Output of a DFT surrogate for possibly hypothetical materials (not calculations):

P-3m1 Ta2C(0001) on I4/mmm Ba4As2O(001) by ML-r2SCAN+rVV10 (remark: this method failed a lab check) => work of separation 1.48 J/m²
Ni3MgP2 (space group C2/m) by ML-DFT-r2SCAN => plasma frequency ω_p 2.93 eV
stack with a mixed oxide of cerium (50%) and lithium (50%) between amorphous SiO2 and amorphous HfO2 by ML-DFT-r2SCAN (remark: a learned potential made the glass; this method failed a lab check; the HfO2 is largely crystalline) => ΔV_th -0.726 V
Y0.5La0.5ScO3/Ca0.5Sr0.5HfO3 heterostructure (substrate: Ba0.5Ca0.5Hf0.5Ti0.5O3(001)) by an ML model of a dielectric-dependent hybrid + SOC (remark: this method failed a lab check) => E_c(Sr0.5Ca0.5HfO3) - E_c(La0.5Y0.5ScO3) -0.38 eV
Cu3Zr2Hf (space group R-3m) by ML-DFT-r2SCAN => shear modulus G 46.2 GPa
GaAs/Hg0.25Zn0.5Cd0.25S heterostructure (substrate: MgSe(001)) by ML-HSE06 + SOC (remark: this method failed a lab check) => E_c(Hg0.25Zn0.5Cd0.25S) - E_c(GaAs) -0.22 eV
Ga6CeZn5 (space group Cmmm) by ML-DFT-r2SCAN => room-temperature resistivity 28.7 μΩ-cm
amorphous Al0.59Si0.41OxNy (N/(N+O) = 0.23) by ML-r2SCAN+rVV10 (remark: a learned potential made the glass) => density 2.91 g/cc
C12H24Cl4CuN6O8S2 (space group P-1) by ML-r2SCAN+rVV10 => m_h* 14.2 m_e
HfS3 (001) with a MgSiN2 (010) overlayer by ML-r2SCAN+rVV10 (remark: this method failed a lab check) => work of separation 0.33 J/m²
Ag2Ni3Zr5La2 (space group Pmm2) by ML-DFT-r2SCAN => estimated E_g 0.00 eV
MoMgS4 (space group C2/m) by ML-DFT-r2SCAN => ΔE_f -0.81 eV atom⁻¹
BaGeO3 (001) with a Sb (0001) overlayer by ML-r2SCAN+rVV10 (remark: this method failed a lab check) => work of separation 0.28 J/m²
amorphous La0.28In0.28Ta0.23Ga0.21O1.73 by ML-DFT-r2SCAN (remark: a learned potential made the glass) => DC dielectric constant 18.6
GaYTe2 (space group Cmcm) by ML-DFT-r2SCAN => bulk elastic modulus 42.4 GPa
RhNiSn(PO4)3 (space group R3c) by ML-DFT-HSE06 => estimated E_g 3.15 eV
Pb5SnSe6 (space group C2/m) by an ML model of an optimally tuned hybrid with spin-orbit coupling => estimated E_g 0.29 eV
MoNi3Rh3 (space group P63/m), (31-40) surface by ML-DFT-r2SCAN => work function Φ 4.87 eV
amorphous W0.52B0.48O2.28 by ML-r2SCAN with HSE06's shift (remark: a learned potential made the glass; this method failed a lab check) => estimated Tauc optical gap 4.21 eV
In31RuO32 (space group I4mm) by ML-DFT-r2SCAN => r2SCAN electronic dielectric constant 5.53
Cd0.75Zn0.25Se/Mg0.875Zn0.125Se heterostructure (substrate: GaSb(001)) by ML-HSE06 + SOC (remark: this method failed a lab check) => E_v(Zn0.25Cd0.75Se) - E_v(Zn0.125Mg0.875Se) 0.62 eV
CrFeTe5 (space group P4/mmm), (001) slab by ML-DFT-r2SCAN => work function Φ 4.93 eV
SnMgCu2Se2S2 (space group C2) by ML-DFT-r2SCAN => electron effective mass m* 0.123 m_e
stack with a mixed oxide of sodium (75%) and lead (25%) between amorphous SiO2 and amorphous HfO2 by ML-DFT-r2SCAN (remark: a learned potential made the glass; this method failed a lab check; the HfO2 is largely crystalline) => ΔV_th -1.461 V